Surrogate-model predictions for known or invented materials (not simulated directly):

glassy Ta-Si-O (cation ratio Ta:Si = 83:17) / ML-r²SCAN (remark: a learned potential made the glass) / ε(0) 14.9